Q: What does ML-hybrid DFT (HSE06) give for trigonal MnIrTeO6 in P321?
A: The ε_inf is 6.4.

Task: estimate the ML-r²SCAN+rVV10 with HSE06 band edges result for the V_S defect in triclinic Rb4Na2PdGe2S8 in P-1 (remark: further charges may be stable).
Answer: acceptor ionization energy (0/-) 2.7 eV

Task: estimate the ML-DFT (r2SCAN) result for orthorhombic K3MoN3 in Cmcm (remark: without LO-TO splitting).
Answer: maximum zone-center phonon frequency (no LO-TO splitting) 935 cm-1

Q: What does ML-r²SCAN+rVV10 give for the (010) orthorhombic SnSiO4 surface in Cmmm?
A: The ionization energy is 7.7 eV.

Task: estimate the ML-DFT (r2SCAN) result for the Hf2Ga/AlP(110) contact.
Answer: specific interface energy γi 0.4 J m⁻²

Task: estimate the ML-r²SCAN+rVV10 result for the (010) monoclinic LaMoS4 surface in P2_1/c.
Answer: specific surface energy 0.5 J m⁻²

Task: estimate the ML-DFT (r2SCAN) result for rhombohedral Be7Te10 in R32.
Answer: ε_inf 8.0

Task: estimate the ML-r²SCAN+rVV10 with HSE06 band edges result for Al5C3N(0001) (P6_3/mmc) covered by Sb(0001) (R-3m) (remark: this method failed a lab check).
Answer: ΦBn 1.4 eV

Q: What does ML-r²SCAN+rVV10 give for single-layer Bi2Te3 in contact with Ca2N?
A: The unrelaxed W_sep is 2.0 J m⁻².

Task: estimate the ML-DFT (r2SCAN) result for amorphous W68Al32 (remark: a learned potential made the glass).
Answer: gravimetric density 14.1 g cm⁻³

Task: estimate the ML-DFT (r2SCAN) result for the (11-2) monoclinic Zr15WSi16 surface in Cm.
Answer: specific surface energy 1.7 J m⁻²

Task: estimate the ML-hybrid DFT (HSE06) result for tetragonal Li2InAlSe4 in I-4.
Answer: ε_inf 4.9